Formula & Symmetry & System & Method & Remark & Result \\
\hline
(100)-oriented TiO₂ surface & Pbcn, #60 & - & an ML model of the study of adsorption in HSE06+D4 (starting from r2SCAN's structures) & - & energy of adsorption of CO from the D4-corrected HSE06 hybrid functional -0.35 eV \\
Bi2GeO5 & Cmc21 & - & ML-r²SCAN & - & modulus of elasticity in shear 44.3 GPa \\
Ba₃Sc₂S₃O₃ & I4/mmm, #139 & - & ML-G0W0 with spin-orbit coupling & - & predicted energy gap 3.54 eV \\
Sr₃HfO₅ & P4/ncc, #130 & - & ML-r²SCAN & - & static εr 14.2 \\
(100)-oriented Ba₂P₂S₆ surface & P2₁/c, #14 & - & ML-r2SCAN+rVV10 & - & E_surf 0.34 J m⁻² \\
La2SiON2Cl2 & I-4 & - & ML-PBEsol+U & - & static εr 17.5 \\
ZnWO₃F₂ & C2/m, #12 & - & ML-r²SCAN & - & hole effective mass mh* 3.18 m₀ \\
monolayer MoSSe (S side down) on Sn(100) & - & - & ML-r2SCAN+rVV10 & - & work per unit area to rigidly separate the interface 0.44 J m⁻² \\
HoN(100) with a PbZrO₃(100) overlayer & - & - & ML-r2SCAN+rVV10 with HSE06 band edges & 4f levels left out & band offset VBM(film) − VBM(substrate) -1.30 eV \\
(001)-oriented C₁₄H₁₆N₂O₈Zn surface & P1̄, #2 & from the bulk band edges & ML-HSE & - & E_vac − E_VBM 6.70 eV \\
(Y,In)Ox-inserted amorphous SiO₂/HfO₂ (inserted cations: 75% Y, 25% In) & - & - & ML-r²SCAN & a learned potential made the glass; this method failed a lab check; the HfO2 is largely crystalline & threshold voltage shift -0.330 V \\
Th₂P₃S & P2₁/m, #11 & - & ML-r²SCAN & - & predicted energy gap 0.00 eV \\